Within ML-r2SCAN meta-GGA, Ba6Sc3In27Ni2Ir6 (space group P4/mmm) is found to have a plasma frequency of 2.41 eV.
cubic SiGe (110) grown on cubic SrO (100) was studied in ML-r²SCAN+rVV10 with HSE06 band edges, where its valence offset (film less substrate) equals 2.38 eV.
Within ML-r2SCAN meta-GGA, TiMo(PO4)3 (space group R3c) is found to have a mean linear thermal expansion at 300 K of 4.4 ppm/K.
Within ML-r²SCAN+rVV10 with HSE06 band edges, tetragonal Na2HgO2 (110) grown on orthorhombic FeP2 (010) is found to have a valence offset (film less substrate) of -1.16 eV.
Within ML-r2SCAN meta-GGA, B1 H1 Ni1 Zr1 (space group P4/nmm) is found to have a shear modulus of 110 GPa.
Ba4 Cl4 O19 Pd1 Zr2 (space group Cc) was studied in ML-HSE06 hybrid DFT, where its electronic permittivity equals 3.16.
Gd incorporated on the Li sublattice in Be1 Li1 N1 (space group P21/c) was studied in ML-r²SCAN with HSE06 band edges (remark: further charges may be stable; 4f levels left out), where its transition level above valence band (+1/0) equals 3.30 eV.
Within ML-r²SCAN+rVV10, the orthorhombic Fe3Al2Si4 (010)/tetragonal CuBSe2 (110) interface (remark: this method failed a lab check) is found to have a work of separation of 1.66 J/m².